{"formula": "orthorhombic La3SrSbSe4", "sg": "P2_12_12_1", "xc": "ML-r²SCAN+rVV10", "mean electron effective mass [m_e]": 0.6}
{"formula": "Sr3LaPr3O9", "sg": "R-3", "xc": "ML-DFT-r2SCAN", "mean electron effective mass [m_e]": 0.7}